Estimates for ideal, clean interfaces

| crystal | method | remark | work of separation [J/m²] |
|---|---|---|---|
| F-43m ZnSe(111)A on I4/m Ga2Te5(100) | ML-estimated r²SCAN+rVV10 | - | 0.37 |
| P-31m PbSb2O6(10-12) on Pm-3m SrMnO3(100) | ML-estimated r²SCAN+rVV10 | - | 1.76 |
| Pa-3 CuS2(110) on I-43d Y2C3(110) | ML-estimated r²SCAN+rVV10 | - | 3.24 |
| Ca-terminated CaSnO₃(010) with an Al(001) overlayer | ML-estimated r²SCAN+rVV10 | this method failed a lab check: a work of adhesion's change between two substrates | 1.4 |